BaCuO3 (Pm-3m), (100) surface / ML-r2SCAN / surface energy: 0.70 J m⁻²
GeSe₂ (Ibam), (031) surface plane, from the bulk band edges / ML-HSE06 / ionization potential: 6.31 eV